# Predictions of a model fitted to DFT

With ML-r2SCAN+U, we obtain for VSe2O7 [P21] a hole mass of 8.6 m₀.
Calculations on NbPt6Zr [P-6m2] with ML-r²SCAN yield an electrical resistivity at 300 K of 31.3 micro-ohm cm.